# Predictions of a model fitted to DFT

## Al2 Br6 Dy1 P1 (2 2 1) surface in #8, from the bulk band edges
ML-HSE results
remark: 4f levels left out
ionization energy: 7.22 eV

## Al3 Na1 P2 Se2 (1 1 4) surface in #115, from the bulk band edges
ML-r²SCAN results
ionization energy: 5.45 eV